Estimated by a model fitted to DFT

Formula	Space group	Case	Theory	Remark	Result
wurtzite GaN	-	complex of vanadium in an interstitial position and copper at the gallium position	estimated hybrid DFT (HSE06)	shallow levels aren't counted	charge-state transition level (0/+1) referenced to the VBM 2.14 eV
AlN	P63mc	interstitial Ti with charge +4, wurtzite	surrogate HSE06	-	migration enthalpy 2.11 eV
3C-GaP	-	Zn replacing a Ga atom next to an extra, interstitial N atom	ML-HSE06	shallow levels aren't counted	thermodynamic charge transition level (-1/-2) from the valence band 1.62 eV
rutile SnO2	-	C_Sn-Si_O pair	ML-HSE06	-	binding energy at E_F = the valence band's top 2.84 eV
zinc-blende GaAs	-	complex of one Ni atom in an interstitial position and Fe on the Ga sublattice at nearest-neighbour separation	ML-HSE06	-	reaction energy gain for Fe_Ga(-1) + Ni_i(0) → Fe_Ga–Ni_i(-1) 0.31 eV
cubic BN	-	complex of a B_N substitution and K in place of one B atom	ML-predicted HSE06	-	neutral binding energy 3.62 eV
TiO2	-	Sn interstitial [+2], anatase	estimated r2SCAN	-	hopping barrier for long-range diffusion 1.29 eV
InP	F-43m	interstitial S atoms in charge state +1, zinc-blende	estimated r2SCAN	-	migration barrier 1.13 eV
zinc-blende GaSb	F-43m	1NN complex of a single Br atom replacing Sb with the H_i defect	ML-predicted HSE06	-	binding energy (positive if they attract) (Br_Sb(0) + H_i(-1) → Br_Sb–H_i(-1)) 0.78 eV
zinc-blende CdTe	-	Ba(i)^+2	estimated HSE06	-	hopping barrier for long-range diffusion 1.11 eV
B3 AlAs	-	Mo on Al's site next to a vacancy of As	estimated HSE06	-	energy released by the reaction Mo_Al(0) + v_As(-1) → Mo_Al–v_As(-1) 1.51 eV
zinc-blende ZnTe	-	Br replacing a Te atom paired with Mo replacing a Zn atom	estimated HSE06	-	fixed-charge binding energy (q = 0) 0.75 eV
germanium	-	Co_i defect paired with an interstitial O atom at nearest-neighbour distance	ML-estimated HSE06	-	binding energy of the +1 complex 0.35 eV
In2O3	Ia-3	interstitially diffusing C, q = +4, bixbyite	ML-r2SCAN	-	migration barrier 1.66 eV
α-quartz SiO2	P3221	nearest-neighbor pair of Ca in place of one Si atom and a B_Si substitution	ML-estimated HSE06	-	association energy for B_Si(-1) + Ca_Si(-1) → B_Si–Ca_Si(-2) 0.53 eV
sinoite (Si2N2O)	-	O on the N sublattice as a nearest neighbour of the Cl-on-N substitution	estimated HSE06	-	energy lowering upon pairing, Cl_N(-2) + O_N(-1) → Cl_N–O_N(-3) 0.23 eV
monoclinic HfO2	-	V_Hf-Cu_i pair	surrogate HSE06	-	complex binding energy for total charge -1 4.41 eV
α-Al2O3	R-3c	P-on-O substitution and Be at a site normally held by Al side by side	estimated HSE06	shallow levels aren't counted	(-1/-2) level measured from the valence band maximum 4.44 eV
C-type Y2O3	-	complex of the Si_Y substitutional defect and a single Sn atom replacing Y at nearest-neighbour separation	ML-estimated HSE06	shallow levels aren't counted	(0/-2) level measured from the valence band maximum 4.81 eV
C	Fd-3m	As migration by the interstitial mechanism, diamond-cubic, charge -1	ML-predicted r2SCAN	-	activation energy for migration 4.01 eV
YF3	-	Au_i in charge state +1, orthorhombic	ML-estimated r2SCAN	-	long-range migration barrier 1.27 eV
rock-salt MgO	-	+1 state of Cl interstitial	ML-estimated HSE06	-	energy barrier for diffusion (excluding formation) 1.61 eV
Cu2O	Pn-3m	Zn migration by the interstitial mechanism, cuprite, charge +2	ML-predicted HSE06	-	long-range migration barrier 0.33 eV
4H-SiC	P63mc	C on the Si sublattice with the Cl-on-Si substitution as its nearest neighbour	surrogate HSE06	-	binding energy of the pair in charge state +2 0.77 eV